Crystal; Space group; Functional; Predicted band-gap energy [eV]
TaMg2O4; Cc, monoclinic; ML-HSE06; 1.68
IrAgCo3Ca2F18; C2/c, monoclinic; ML-HSE06; 1.65
AlCu2LaCa2O7; P1, triclinic; ML-HSE06; 2.81
Zr7MnBa8O24; Pm-3m, cubic; ML-DD-r2SCANH with spin-orbit coupling; 4.18
Rh10HgCo3AlO24; C2/m, monoclinic; ML-HSE06; 0.00
CuCsC2; P42/mmc, tetragonal; ML-GW (G0W0 from r2SCAN); 3.50
CsCuSiS4; I4/mcm; ML-HSE06; 1.98
CaSc2Se3; Immm; ML-HSE06; 0.00
cubic Mo2ZrO8; P213, cubic; ML-G0W0 with spin-orbit coupling; 5.57
Ge5Se4S; Cc, monoclinic; ML-HSE06; 1.16
ZrSrNSeF; P21, monoclinic; ML-HSE06; 2.65
Be3Zn4CdS8; Cmm2, orthorhombic; ML-HSE06; 3.97